Rough figures, taken from calculations and perturbed at random.

Our approximate r2SCAN estimate of the segregation energy per defect for a Σ9(221) grain boundary in Ir with H in hole 1 and H in hole 2 and H in hole 3 is about -1.0 eV.
[approximate r2SCAN] The segregation energy per defect for a Σ27(115) grain boundary in Co with H at interstitial sites 1 and 3 and substitutional P at the tight site is about -0.3 eV.
Note on a Σ13(510) grain boundary in Cu, second form, with its tight atom taken out: segregation energy per defect with approximate r2SCAN is about -1.0 eV.
The approximate r2SCAN segregation energy per defect for a Σ9(221) grain boundary in Rh with H in hole 1 and S in hole 3 and H for its roomy atom and P for its tight atom is about -0.63 eV.
For reference, the approximate r2SCAN (Ansatz, relaxing) segregation energy per defect for the O-doped Ru (10$\bar{1}$1) GB (substitutional, loose site) is -0.22 eV.
Result for the Si-doped W Σ3(112) GB (substitution at the compact site), approximate r2SCAN (VASP, on a learned potential's structure, cutoff ev: 450, mesh ang: 32, semicore: True) level, segregation energy per defect: about -0.30 eV.
Using approximate r2SCAN (Ansatz, on a learned potential's structure, mesh ang: 32, relaxed ang: 6.5), we find that the segregation energy per defect for a Σ13(320) CSL boundary in Mo whose spacious atomic site and crowded atomic site are both vacant is about -1.75 eV.
The approximate r2SCAN (Ansatz, on a learned potential's structure, mesh ang: 32) prediction for the segregation energy per defect of a Σ17(410) grain boundary in Cu, second form, with C for its tight atom is about -0.9 eV.
In the approximate r2SCAN (Ansatz, on a learned potential's structure, mesh ang: 45) description of a (11$\bar{2}$3) ruthenium grain boundary (form 2) with both the spacious and the compressed lattice site vacant, the segregation energy per defect is about -1.58 eV.
The approximate r2SCAN (VASP, on a learned potential's structure, cutoff ev: 450, mesh ang: 32, semicore: True) segregation energy per defect for a Σ13(510) CSL boundary in Mo whose atomic site of small local volume is vacant is about -3.1 eV.
Here the segregation energy per defect for a (11$\bar{2}$2) grain boundary in Ru with vacancies at both the loose site and the tight site is given by approximate r2SCAN as -1.94 eV.
Q: What is the approximate r2SCAN segregation energy per defect for a Σ9(114) grain boundary in Mo with O in hole 1 and O in hole 3? A: -3.04 eV.
For a system consisting of the Σ13(320) Mo GB (variant 2) with C_i in cavity 1 plus C_i in cavity 2, the approximate r2SCAN (Ansatz, on a learned potential's structure, grain ang: 15, mesh ang: 32, relaxed ang: 10) segregation energy per defect is -2.37 eV.
In approximate r2SCAN, the segregation energy per defect associated with a (10$\bar{1}$5) grain boundary in Ru with a vacancy at the tight site in a 2-fold supercell is -1.28 eV.
For the segregation energy per defect of a (10$\bar{1}$5) grain boundary in Ru with a vacancy at the tight site in a 2-fold supercell, approximate r2SCAN yields -1.52 eV.
For the segregation energy per defect of the Cu Σ11(113) grain boundary with S at interstitial site 1, approximate r2SCAN yields about -0.3 eV.
What does approximate r2SCAN give for the segregation energy per defect of a Mo Σ13(510) GB with S substituted for Mo at the open site? about -0.7 eV.
The approximate HSE06 (VASP, on a learned potential's structure, coarse mesh) data give the segregation energy per defect for a Σ11(113) grain boundary in Rh with O in hole 1 as about -0.56 eV.
